Values estimated by a neural network (not simulated directly).

According to ML-r2SCAN, SrAuZnCu₂ [Cm] has a shear modulus of 20.1 GPa.

According to ML-r2SCAN+rVV10, MoOF₂ [C2/m] has a shear modulus of 40.1 GPa.

At the ML-r2SCAN level, Nb₃₆OsSi₂₃ [Pmm2] shows a shear modulus of 119 GPa.

At the ML-r2SCAN level, cubic Zn₂Ti₃O₈ shows a shear modulus of 56 GPa.

At the ML-r2SCAN level, PrPdSb2 [P4/nmm] shows a shear modulus of 30.3 GPa.

According to ML-r2SCAN+rVV10, RbPrSe₂ [R3̄m] has a shear modulus of 22.9 GPa.

At the ML-r2SCAN level, KNa₂AgO₂ [Pnnm] shows a shear modulus of 19.4 GPa.

At the ML-r2SCAN level, Nb₄Pt₅Ge₅ [C2/c] shows a shear modulus of 63 GPa.